Within ML-HSE06, fluorine substituting for sulfur (F_S) in InCdAsS (R3m) (remark: further charges may be stable) is found to have a charge-state transition level (0/+) referenced to the VBM of 0.9 eV.
Within ML-r2SCAN and PBEsol+U, Sr2ZnHfS5 (P21/m) is found to have an electronic contribution to the dielectric constant of 6.4.
Within ML-r2SCAN+U, Ti2CaSrO6 (C2/c) is found to have a hole eff. mass of 4 m0.
the tetragonal CdSnP2(110)/cubic RhSi(110) interface, fit 3 was studied in ML-r2SCAN+rVV10 (remark: this method failed a lab check), where its work of interfacial separation equals 1.7 J/m².
the c-BN(001)/Cu2As interface was studied in ML-r2SCAN, where its interface energy per unit area equals 4.5 J/m².
Within ML-r2SCAN, quasi-harmonic to first order, Na4Ge3SO6 (P-43m) is found to have an α_V/3 at 300 K (r2SCAN) of 16 ppm/K.
Within ML-HSE06, HfNi2O4 (P3m1) is found to have an electronic contribution to the dielectric constant of 4.3.
Within ML-r2SCAN, Pd on CdZnTe2(110) is found to have an interface energy per unit area of -0.1 J/m².
A neutral arsenic monovacancy (V_As) in Al2MnAs2 (P2_1/c) (As-rich) was studied in ML-r2SCAN+rVV10, where its ΔE_f equals 2.8 eV.
Within ML-r2SCAN+rVV10, C17H12F4O (P-1) is found to have a m_e* of 7 m0.
Within ML-r2SCAN, amorphous ZrO2–HfO2–La2O3 (47 mol% ZrO2, 43.7 mol% HfO2, 9.3 mol% La2O3) (remark: a learned potential made the glass) is found to have a static relative permittivity of 22.
AlLaO4 (Cm) was studied in ML-r2SCAN+U and HSE06, where its ε(0) equals 13.